trigonal KBS4O14 [P321, no. 150] by ML-r²SCANh => ΔEf -1.5 eV per atom
orthorhombic ordered Al0.75Ga0.25 [Pnma, no. 62] by ML-r2SCAN meta-GGA (remark: without LO-TO splitting) => highest-frequency Γ mode without LO–TO splitting 335 cm^-1
CuSc2O4 [P21/c] by ML-r2SCAN meta-GGA => mean κ_lat at 300 K with no phonon–isotope scattering (r2SCAN phonon BTE) 5 W/mK
orthorhombic Ba2ZrSbO6 [Pbca, no. 61] by ML-r2SCAN meta-GGA => electron band mass 0.9 m_e
orthorhombic LaAlO3 [Cmcm, no. 63], point defect Mg_{La} by ML-r²SCAN with HSE06 band edges (remark: further charges may be stable) => transition level ε(0/-) measured from the VBM 1.4 eV
triclinic Ba3NaMoO6F [P1, no. 1], (10-1)-oriented surface by ML-r2SCAN meta-GGA => E_vac − E_VBM 4.1 eV
TeSb2O6 [P42/mnm] by ML-r2SCAN meta-GGA => B0 138 GPa
monoclinic Pd8Au2Ge [C2/m, no. 12] by ML-r2SCAN meta-GGA => ΔEf -0.2 eV per atom